Properties predicted by machine learning for known or invented materials

amorphous Si72La28 was studied in ML-r2SCAN (remark: a learned potential made the glass), where its E<sub>form</sub> equals -0.34 eV per atom.

a-Si<sub>0.78</sub>Sr<sub>0.19</sub>B<sub>0.03</sub>O<sub>0.86</sub>N<sub>0.623</sub> was studied in ML-r²SCAN+rVV10 (remark: a learned potential made the glass), where its E<sub>form</sub> equals -2.19 eV per atom.

a-(TeO<sub>2</sub>)<sub>0.441</sub>(CaO)<sub>0.316</sub>(Nb<sub>2</sub>O<sub>5</sub>)<sub>0.13</sub>(PbO)<sub>0.113</sub> was studied in ML-r²SCAN+rVV10 (remark: a learned potential made the glass), where its E<sub>form</sub> equals -2.18 eV per atom.

Within ML-r²SCAN+rVV10, a-(Y<sub>2</sub>O<sub>3</sub>)<sub>0.62</sub>(Nb<sub>2</sub>O<sub>5</sub>)<sub>0.19</sub>(La<sub>2</sub>O<sub>3</sub>)<sub>0.19</sub> (remark: a learned potential made the glass) is found to have an E<sub>form</sub> of -3.65 eV per atom.

Within ML-r²SCAN+rVV10, a-(ZnO)<sub>0.53</sub>(GeO<sub>2</sub>)<sub>0.365</sub>(Al<sub>2</sub>O<sub>3</sub>)<sub>0.105</sub> (remark: a learned potential made the glass) is found to have an E<sub>form</sub> of -1.97 eV per atom.

Within ML-r2SCAN, amorphous N74B9P17 (remark: a learned potential made the glass) is found to have an E<sub>form</sub> of -0.58 eV per atom.

Within ML-r²SCAN+rVV10, a-(Ta<sub>2</sub>O<sub>5</sub>)<sub>0.923</sub>(TiO<sub>2</sub>)<sub>0.077</sub> (remark: a learned potential made the glass) is found to have an E<sub>form</sub> of -3.03 eV per atom.

a-In<sub>4</sub>Ge<sub>26</sub>As<sub>15</sub>S<sub>55</sub> was studied in ML-r²SCAN+rVV10 (remark: a learned potential made the glass), where its E<sub>form</sub> equals -0.22 eV per atom.

Within ML-r²SCAN+rVV10, a-Si<sub>0.85</sub>Mg<sub>0.1</sub>Ge<sub>0.05</sub>O<sub>0.585</sub>N<sub>0.877</sub> (remark: a learned potential made the glass) is found to have an E<sub>form</sub> of -1.71 eV per atom.

a-Ga<sub>0.51</sub>Ti<sub>0.37</sub>Al<sub>0.12</sub>O<sub>0.674</sub>N<sub>0.674</sub> was studied in ML-r²SCAN+rVV10 (remark: a learned potential made the glass), where its E<sub>form</sub> equals -1.83 eV per atom.

a-(HfO<sub>2</sub>)<sub>0.734</sub>(Ta<sub>2</sub>O<sub>5</sub>)<sub>0.222</sub>(La<sub>2</sub>O<sub>3</sub>)<sub>0.044</sub> was studied in ML-r²SCAN+rVV10 (remark: a learned potential made the glass), where its E<sub>form</sub> equals -3.49 eV per atom.

a-(Y<sub>2</sub>O<sub>3</sub>)<sub>0.613</sub>(Nb<sub>2</sub>O<sub>5</sub>)<sub>0.117</sub>(ZrO<sub>2</sub>)<sub>0.198</sub>(B<sub>2</sub>O<sub>3</sub>)<sub>0.072</sub> was studied in ML-r²SCAN+rVV10 (remark: a learned potential made the glass), where its E<sub>form</sub> equals -3.62 eV per atom.

a-In<sub>6</sub>Ge<sub>12</sub>Te<sub>22</sub>Se<sub>60</sub> was studied in ML-r²SCAN+rVV10 (remark: a learned potential made the glass), where its E<sub>form</sub> equals -0.10 eV per atom.

a-(In<sub>2</sub>O<sub>3</sub>)<sub>0.653</sub>(ZnO)<sub>0.215</sub>(SiO<sub>2</sub>)<sub>0.132</sub> was studied in ML-r²SCAN+rVV10 (remark: a learned potential made the glass), where its E<sub>form</sub> equals -1.87 eV per atom.

Within ML-r²SCAN+rVV10, amorphous La50Ba50 oxide (remark: a learned potential made the glass) is found to have an E<sub>form</sub> of -3.24 eV per atom.

Within ML-r²SCAN+rVV10, a-Si<sub>64</sub>C<sub>36</sub> (at.%, 2.157 g/cc) (remark: a learned potential made the glass) is found to have an E<sub>form</sub> of 0.37 eV per atom.